{"formula": "amorphous Si0.63Al0.34Ti0.03O1.83", "xc": "ML-r2SCAN+rVV10", "remark": "a learned potential made the glass", "Young's modulus [GPa]": 78}
{"formula": "amorphous silicon boron barium oxynitride (B/(Si+B+Ba) = 0.2, Ba/(Si+B+Ba) = 0.08, N/(N+O) = 0.55)", "xc": "ML-r2SCAN+rVV10", "remark": "a learned potential made the glass", "Young's modulus [GPa]": 120}
{"formula": "amorphous Sn0.36La0.33Ge0.31O1.835", "xc": "ML-r2SCAN+rVV10", "remark": "a learned potential made the glass", "Young's modulus [GPa]": 89}
{"formula": "amorphous Sr66Ti28Zr6 oxynitride with 20% N", "xc": "ML-r2SCAN+rVV10", "remark": "a learned potential made the glass", "Young's modulus [GPa]": 65}
{"formula": "amorphous Al39Si23Ba21La17 oxide", "xc": "ML-r2SCAN+rVV10", "remark": "a learned potential made the glass", "Young's modulus [GPa]": 71}
{"formula": "amorphous Hf0.6Si0.21Mg0.19O1.81", "xc": "ML-r2SCAN+rVV10", "remark": "a learned potential made the glass", "Young's modulus [GPa]": 128}
{"formula": "amorphous B0.61Sr0.39O1.305", "xc": "ML-r2SCAN+rVV10", "remark": "a learned potential made the glass", "Young's modulus [GPa]": 52}
{"formula": "amorphous N-B-H (27 at.% B and 25 at.% H, balance N, density 2.112 g/cm³)", "xc": "ML-r2SCAN+rVV10", "remark": "a learned potential made the glass", "Young's modulus [GPa]": 145}
{"formula": "amorphous Te43S57", "xc": "ML-r2SCAN+rVV10", "remark": "a learned potential made the glass", "Young's modulus [GPa]": 15}
{"formula": "amorphous W54Mo46", "xc": "ML-r2SCAN", "remark": "a learned potential made the glass; the modulus is about 15% above a fully relaxed glass's", "Young's modulus [GPa]": 203}
{"formula": "amorphous B39Y20Co17Ga24", "xc": "ML-r2SCAN", "remark": "a learned potential made the glass; the modulus is about 15% above a fully relaxed glass's", "Young's modulus [GPa]": 123}
{"formula": "Co0.53Fe0.34Ti0.06B0.07 glass", "xc": "ML-r2SCAN", "remark": "a learned potential made the glass; the modulus is about 15% above a fully relaxed glass's", "Young's modulus [GPa]": 156}
{"formula": "amorphous Ge0.33Se0.67", "xc": "ML-r2SCAN+rVV10", "remark": "a learned potential made the glass", "Young's modulus [GPa]": 15}
{"formula": "amorphous aluminum yttrium strontium oxynitride (Y/(Al+Y+Sr) = 0.26, Sr/(Al+Y+Sr) = 0.16, N/(N+O) = 0.05)", "xc": "ML-r2SCAN+rVV10", "remark": "a learned potential made the glass", "Young's modulus [GPa]": 107}
{"formula": "Ni0.56Ta0.39P0.05 glass", "xc": "ML-r2SCAN", "remark": "a learned potential made the glass; the modulus is about 15% above a fully relaxed glass's", "Young's modulus [GPa]": 152}
{"formula": "Co0.56Fe0.2Mo0.13B0.11 glass", "xc": "ML-r2SCAN", "remark": "a learned potential made the glass; the modulus is about 15% above a fully relaxed glass's", "Young's modulus [GPa]": 169}
{"formula": "amorphous Al69Sr21B10 oxynitride with 5% N", "xc": "ML-r2SCAN+rVV10", "remark": "a learned potential made the glass", "Young's modulus [GPa]": 97}
{"formula": "Cu0.67Zr0.29Al0.04 glass", "xc": "ML-r2SCAN", "remark": "a learned potential made the glass; the modulus is about 15% above a fully relaxed glass's", "Young's modulus [GPa]": 92}
{"formula": "amorphous W0.29Al0.27Zr0.27Hf0.17O2.155", "xc": "ML-r2SCAN+rVV10", "remark": "a learned potential made the glass", "Young's modulus [GPa]": 90}
{"formula": "amorphous Al78La18Ti4 oxide", "xc": "ML-r2SCAN+rVV10", "remark": "a learned potential made the glass", "Young's modulus [GPa]": 125}
{"formula": "amorphous Zr0.12Si0.83H0.05 (density 2.265 g/cm³)", "xc": "ML-r2SCAN+rVV10", "remark": "a learned potential made the glass", "Young's modulus [GPa]": 109}
{"formula": "amorphous Ga0.46In0.39La0.15O1.5", "xc": "ML-r2SCAN+rVV10", "remark": "a learned potential made the glass", "Young's modulus [GPa]": 102}
{"formula": "amorphous Sc0.45Sn0.15Si0.04Se0.36", "xc": "ML-r2SCAN+rVV10", "remark": "a learned potential made the glass", "Young's modulus [GPa]": 59}
{"formula": "amorphous silicon aluminum boron oxynitride (Al/(Si+Al+B) = 0.26, B/(Si+Al+B) = 0.12, N/(N+O) = 0.74)", "xc": "ML-r2SCAN+rVV10", "remark": "a learned potential made the glass", "Young's modulus [GPa]": 205}
{"formula": "amorphous Zr0.32Si0.49H0.19 (density 2.149 g/cm³)", "xc": "ML-r2SCAN+rVV10", "remark": "a learned potential made the glass", "Young's modulus [GPa]": 113}
{"formula": "amorphous Hf0.9La0.05B0.05O1.95", "xc": "ML-r2SCAN+rVV10", "remark": "a learned potential made the glass", "Young's modulus [GPa]": 142}
{"formula": "amorphous B0.72La0.16Hf0.12O1.56", "xc": "ML-r2SCAN+rVV10", "remark": "a learned potential made the glass", "Young's modulus [GPa]": 64}
{"formula": "amorphous Ca0.61Si0.34Mg0.05O1.34", "xc": "ML-r2SCAN+rVV10", "remark": "a learned potential made the glass", "Young's modulus [GPa]": 76}
{"formula": "amorphous Si22S78", "xc": "ML-r2SCAN+rVV10", "remark": "a learned potential made the glass", "Young's modulus [GPa]": 11}
{"formula": "Zr0.38Ta0.32Y0.3 glass", "xc": "ML-r2SCAN", "remark": "a learned potential made the glass; the modulus is about 15% above a fully relaxed glass's", "Young's modulus [GPa]": 60}
{"formula": "amorphous La0.78Bi0.22O1.5", "xc": "ML-r2SCAN+rVV10", "remark": "a learned potential made the glass", "Young's modulus [GPa]": 65}
{"formula": "amorphous Ni78Mg16Ti6 oxide", "xc": "ML-r2SCAN+rVV10", "remark": "a learned potential made the glass", "Young's modulus [GPa]": 111}